crystal  space group  case  functional  remark  trap level E_t − E_v (0/-1) [eV]
LiCa4AlAs4  P21  Te on As's site  ML-HSE06 hybrid DFT  further charges may be stable  1.8
SnZnBaSe₄  Ama2  Ba_{Zn}  ML-HSE06 hybrid DFT  further charges may be stable  2.6
Zn₂Sr₂As₃  C2/m  Si_{As}  ML-r²SCAN with HSE06 band edges  further charges may be stable  0.1
Li₂CN₂  I4/mmm  Pr_{Li}  ML-r²SCAN with HSE06 band edges  further charges may be stable; 4f levels left out  4.5
ZnSiP₂  Pna2₁  Cr_{Zn}  ML-r²SCAN with HSE06 band edges  further charges may be stable  1.5
Be₂Ge₂As₃Sb  C2  V_{Sb}  ML-r²SCAN+rVV10 with HSE06 band edges  further charges may be stable  0.3
GaInP₂  P-4m2  Cr_{Ga}  ML-r²SCAN with HSE06 band edges  further charges may be stable  1.0
ZrSi₂O₆  C2  Nb_{Zr}  ML-r²SCAN with HSE06 band edges  further charges may be stable  5.7
ScCuBaS₃  Cmcm  V_{Cu}  ML-r²SCAN with HSE06 band edges  further charges may be stable  0.0
InAl4Sb5  Imm2  N on Sb's site  ML-r²SCAN+rVV10 with HSE06 band edges  further charges may be stable  1.2
YPbF₅  C2/c  S_{F}  ML-r²SCAN with HSE06 band edges  further charges may be stable  2.6
La₄N₂Se₃  C2/c  Mg_{La}  ML-r²SCAN+rVV10 with HSE06 band edges  further charges may be stable  0.4
La₃SbO₃  C2/m  Mn_{Sb}  ML-HSE06 hybrid DFT  further charges may be stable  0.3
Zr₂ThNa₄GeTe₁₀  P2  N_{Te}  ML-r²SCAN+rVV10 with HSE06 band edges  further charges may be stable  0.1
SiP  Cmc2₁  Sn_{P}  ML-r²SCAN+rVV10 with HSE06 band edges  further charges may be stable  0.6
WMo₃S₆O₂  P6₃/mmc  V_{Mo}  ML-r²SCAN+rVV10 with HSE06 band edges  further charges may be stable  0.6